Estimates for ideal, clean interfaces

{"compound": "Cmcm MgTi2O5(110) on Fm-3m BaTe(100)", "method": "ML-r2SCAN+rVV10", "work per unit area to separate the interface into two free surfaces [J m-2]": 0.82}
{"compound": "orthorhombic BaH₂(001)/cubic NaCl(100) interface", "method": "ML-r2SCAN+rVV10", "work per unit area to separate the interface into two free surfaces [J m-2]": 0.33}
{"compound": "orthorhombic BaPd(010)/orthorhombic NbB(010) interface", "method": "ML-r2SCAN+rVV10", "work per unit area to separate the interface into two free surfaces [J m-2]": 2.06}
{"compound": "interface between La(001) and thortveitite-structured Y₂Si₂O₇(111)", "method": "ML-r2SCAN+rVV10", "remark": "this method failed a lab check: a work of adhesion's change between two substrates", "reversible work per unit area to separate the interface into two free surfaces [J m-2]": 1.34}
{"compound": "monoclinic MoTe₂(001)/rhombohedral SrNiF₆(101̄0) interface", "method": "ML-r2SCAN+rVV10", "remark": "this method failed a lab check: work of separation", "work per unit area to separate the interface into two free surfaces [J m-2]": 0.5}
{"compound": "cubic Mo(110)/trigonal PtTe₂(0001) interface", "method": "ML-r2SCAN+rVV10", "work per unit area to separate the interface into two free surfaces [J m-2]": 2.2}
{"compound": "cubic SrF₂(111)/tetragonal AgInS₂(101) interface", "method": "ML-r2SCAN+rVV10", "work per unit area to separate the interface into two free surfaces [J m-2]": 0.41}
{"compound": "orthorhombic RuAl₂(001)/hexagonal Sc₂O₂S(0001) interface", "method": "ML-r2SCAN+rVV10", "work per unit area to separate the interface into two free surfaces [J m-2]": 0.92}
{"compound": "interface between Ir(111) and scheelite-structured HfGeO₄(112)", "method": "ML-r2SCAN+rVV10", "remark": "this method failed a lab check: a work of adhesion's change between two substrates", "reversible work per unit area to separate the interface into two free surfaces [J m-2]": 1.78}
{"compound": "tetragonal BaHI(001)/tetragonal AgAlTe₂(101) interface", "method": "ML-r2SCAN+rVV10", "work per unit area to separate the interface into two free surfaces [J m-2]": 0.17}
{"compound": "orthorhombic Nb₂C(100)/rhombohedral Zr₃O(101̄1) interface", "method": "ML-r2SCAN+rVV10", "work per unit area to separate the interface into two free surfaces [J m-2]": 4.63}
{"compound": "P-6m2 WC(11-20) on Fd-3m LaNi2(111)", "method": "ML-r2SCAN+rVV10", "work per unit area to separate the interface into two free surfaces [J m-2]": 3.59}
{"compound": "orthorhombic LaGaO₃(001)/cubic Li₂Te(110) interface", "method": "ML-r2SCAN+rVV10", "work per unit area to separate the interface into two free surfaces [J m-2]": 1.07}
{"compound": "trigonal Pr₂O₂Se(0001)/cubic AlAs(111)A interface", "method": "ML-r2SCAN+rVV10", "work per unit area to separate the interface into two free surfaces [J m-2]": 1.75}
{"compound": "I4/mmm Pt2Si(112) on Fm-3m SrF2(110)", "method": "ML-r2SCAN+rVV10", "remark": "this method failed a lab check: work of separation", "work per unit area to separate the interface into two free surfaces [J m-2]": 0.68}
{"compound": "tetragonal CuAu(110)/cubic SrF₂(110) interface", "method": "ML-r2SCAN+rVV10", "remark": "this method failed a lab check: work of separation", "work per unit area to separate the interface into two free surfaces [J m-2]": 0.49}